Estimated by a model fitted to DFT

Within ML-predicted HSE06, the Se_O-W_Ge complex in quartz-type GeO2 is found to have a stabilization energy of the pair in Se_O(0) + W_Ge(0) → Se_O–W_Ge(0) of 0.58 eV. Within estimated HSE06, a single P atom replacing O and As substituting for Si on neighbouring sites in α-quartz SiO2 is found to have a pair binding energy (As_Si(-1) + P_O(-1) → As_Si–P_O(-2)) of 0.29 eV. Within ML-predicted HSE06, a missing O atom next to a Li interstitial in monoclinic HfO2 is found to have a binding energy (positive if they attract) (v_O(0) + Li_i(+1) → v_O–Li_i(+1)) of 0.69 eV. The W_Si-V_Si pair, q = -1 in SiC (4H) was studied in estimated r2SCAN, where its long-range migration barrier equals 3.85 eV.